Surrogate-model predictions:

We ran an ML model of a dielectric-dependent hybrid + SOC on PbSnO3/BaZr0.75Sn0.25O3 on Ba0.5Pb0.5Zr0.5Sn0.5O3(001) (remark: this method failed a lab check) and found that its CBO (BaZr0.75Sn0.25O3 − PbSnO3) is 1.9 eV.